## orthorhombic SnAgIr<sub>2</sub> (space group Amm2)
ML-DFT (r2SCAN) results
solar absorptivity of the opaque material: 40.9 %

## tetragonal Rh<sub>2</sub>Pt<sub>2</sub>Co (space group P4/mmm)
ML-DFT (r2SCAN) results
real part of the relative permittivity at 633 nm: -24.2

## tetragonal AlLa<sub>2</sub>BaSr (space group P4/mmm)
ML-DFT (r2SCAN) results
RMS Fermi velocity: 2.64 ×10⁵ m/s

## triclinic C<sub>14</sub>H<sub>12</sub>F<sub>12</sub>I<sub>2</sub>N<sub>2</sub> (space group P-1), calculated at 300 K
ML-DFT (r2SCAN) results
isochoric heat capacity Cv: 1.72 MJ/(m³ K)